Machine-learning estimates, not calculations

* m-zirconium dioxide, Sr–Fe complex (Sr<sub>Zr</sub>–Fe<sub>i</sub>): surrogate HSE06 complex binding energy ((Sr<sub>Zr</sub>-Fe<sub>i</sub>)<sup>0</sup> formed from Sr<sub>Zr</sub><sup>-2</sup> + Fe<sub>i</sub><sup>+2</sup>, isolated defects minus complex) 1.24 eV